Estimates, from a fitted model

Each compound, then its ML-estimated band gap [eV]
Cu0.2Co0.8Br2 is 2.42
GdN0.8O0.2 is 1.37
Ag3 K1 S2 is 1.29
KCd$_4$Ga$_5$Se$_{11.52}$O$_{0.48}$ is 2.22
Hf1 Se3 Sn1 is 0.98
I5 Ta1 is 1.34
Pr2Mn3Mo9O36 is 2.14
Cs2 Gd1 I6 Na1 is 3.40